Estimates for ideal, clean interfaces

According to surrogate r2SCAN+rVV10, AlB2-type YSi2(10-11) on an orthorhombic Pd7Se4(110) substrate has an interface separation energy of 2.53 J m⁻². At the surrogate r2SCAN+rVV10 level, orthorhombic Au2O3(010) on a rhombohedral KDyS2(0001) substrate shows an interface separation energy of 0.82 J m⁻².